Estimates, from a fitted model

For each compound: ML-estimated volume per atom [Å³]; ML-estimated bulk modulus [gigapascals]
LaAs2H7O7: 11.4 36
AuPb₃Zr₅ intermetallic: 22 110
BaSr₂Mn₂Ge₄O₁₄: 13.7 100
Dy2Sn3P4S16: 24 29
Br5GaOPPr3Se: 27 37
orthorhombic Dy₃Os intermetallic (Immm, No. 71): 26 67
praseodymium bismuth iron oxide Pr₀.₁₃Bi₀.₈₇FeO₃: 12.8 120
strontium ruthenium silver oxide Sr₃RuAgO₆: 14.2 110
GaTc2H6BrO9: 11.6 37
magnesium gallium tungsten oxide MgGaW₄O₇: 11.3 220
GdCd₆ intermetallic: 23 57
RbYBHNb₂O₉: 12.8 110
NaAlSiS4: 23 27
Mn3Si3P2O12: 11.8 90
sodium mercury tantalum oxide Na₂Hg₂Ta₃O₁₀: 13.0 130
holmium oxide HoO₂: 12.4 180
HfTl2Cl6: 28 20
Sr₂H₆C₄S₄F: 14.6 24
strontium tantalum oxide Sr₂Ta₁₅O₃₂: 12.3 170
europium mercury oxide Eu₂HgO₄: 15.5 110
AgNd(AsS₃)₂: 22 39
rubidium europium niobium oxide RbEuNb₂O₇: 14.5 100
RbLaP2ScHO9: 13.3 75
Tl6MoO12: 13.7 130